ML estimates (not simulated directly).

Formula; Symmetry; System; Functional; Remark; Result
orthorhombic Cr-Cu-Mo-Ru compound Cr2Cu2Mo5Ru5; Pca21; -; ML-r2SCAN meta-GGA; -; elastic stiffness constant C44 109 GPa
rhombohedral Sc-Au-Cu compound Sc3Au4Cu; R32; -; ML-r2SCAN meta-GGA; -; Pugh's ratio B/G 3.9
orthorhombic ZnSiHgAs2Se6; P212121; -; ML-r2SCAN meta-GGA; -; maximum e_33 over all directions 0.1 C m⁻²
NaPdPS4; I4/mcm; -; ML-r2SCAN meta-GGA; -; F_vib(100 K) 40 meV atom⁻¹
monoclinic La-In-Ru compound La2InRu2; C2/c; -; ML-r2SCAN meta-GGA; -; absorption cross section per unit volume of a small sphere in water from 700 to 1350 nm 4.0 μm²/μm³
TbRuGa; Pnma; -; ML-r2SCAN meta-GGA; -; elastic stiffness constant C44 51 GPa
C14H10IN; Cc; -; ML-r2SCAN+rVV10; -; cohesion energy 5.2 eV/atom
Ca4NiTc2O12; R-3m; -; ML-r2SCAN+U; -; effective mass of holes in the c direction 5 m_0
tetragonal radium platinum selenide (Ra3PtSe2); I-4; -; ML-r2SCAN+rVV10 and r2SCAN; -; total infrared absorption intensity 869 km/mol
tetragonal calcium palladium platinum antimonide (Ca2PdPt4Sb3); P-4m2; -; ML-r2SCAN meta-GGA; -; interband part of Im ε(ω) at a photon energy of 1.5 eV 16
tetragonal La7ZrScTi7P16; P-42m; -; ML-r2SCAN meta-GGA; -; cohesion energy 5.4 eV/atom
triclinic magnesium molybdenum oxide (Mg11Mo12O48); P-1; -; ML-r2SCAN+U; -; S-wave velocity V_S 2.9 km/s
BaY2Ir2; P4/mbm; -; ML-r2SCAN meta-GGA; -; interband part of Im ε(ω) at a photon energy of 0.75 eV 38
SrAl4S7; Pmn21; at 300 K; ML-r2SCAN meta-GGA; -; c-axis lattice thermal conductivity 1.1 W m-1 K-1
BaScNbO6; P312; -; ML-r2SCAN shifted to the HSE06 gap; -; index of refraction n for 589 nm light 2.0
trigonal lithium manganese rhodium oxide (Li2MnRh2O5); P3m1; -; ML-r2SCAN+U; -; gap to the next-higher conduction band in the same spin channel 0.1 eV
orthorhombic thorium manganese oxide (ThMn2O6); Pnma; -; ML-HSE06, of the electrons alone, at long wavelengths; -; linear birefringence 0.23
hexagonal Pd-Sn compound PdSn2; P6/mmm; -; ML-r2SCAN meta-GGA; -; Im(ε) at 633 nm 27
monoclinic potassium mercury fluoride (K2HgF5); C2/c; -; ML-HSE06 hybrid DFT; -; estimated lowest direct bandgap 1.7 eV
orthorhombic Ca2Sn; -; evaluated at temperature T = 300 K; ML-r2SCAN meta-GGA; -; lattice thermal diffusivity (D_lat) 1.2 mm²/s
orthorhombic Hf4Al5AgPd12Au2; Pmmn; -; ML-r2SCAN meta-GGA; -; absorptance averaged over the solar spectrum in the opaque limit 43 %
Ti2Mo; C2/m; -; ML-r2SCAN meta-GGA; -; plasmonic FOM (−Re ε/Im ε) at 633 nm 0.0
tetragonal Mn-Ti-Al compound Mn2TiAl; P4/mmm; -; ML-r2SCAN meta-GGA; -; Im(ε) at 633 nm 21
(10-1) monoclinic Ba2Ga2SiO7 surface; P21; -; ML-r2SCAN meta-GGA; -; filled surface-state level above E_v 0.41 eV
rhombohedral Sc2Al4Zn3In8Sn3O30; R3; -; ML-r2SCAN meta-GGA; -; estimated logarithmic volume derivative of the minimum direct bandgap -5.5 eV
monoclinic cesium indium gallium selenide (Cs4InGa3Se8); Cc; (101)-oriented surface; ML-r2SCAN meta-GGA; -; filled surface-state level above E_v 0.35 eV
Li4SiO4; Cmcm; Cl on O's site, in the growth that favours it most; ML-r2SCAN with HSE06 band edges; further charges may be stable; E_f(q = +1, E_F = E_VBM) -1.7 eV
orthorhombic europium gallium selenide (EuGa2Se4); Cccm; -; ML-r2SCAN+rVV10; -; m_e*[001] 0.5 m_0
monoclinic Zn-Ni-Sn-Pt compound Zn9Ni8Sn4Pt; Pm; -; ML-r2SCAN meta-GGA; -; spectral reflectance R(λ) at 633 nm 56 %
monoclinic Na3Ga9Cu3Te6Se6S4; C2; -; ML-r2SCAN+rVV10; -; maximum phonon gap 32 cm⁻¹
triclinic K2Mn2In2Sb4S11; P-1; -; ML-r2SCAN+rVV10; -; elastic stiffness constant C11 53 GPa
Ba5Ni2Co2; Cmce; -; ML-r2SCAN meta-GGA; -; calculated density 5.3 g/cm^3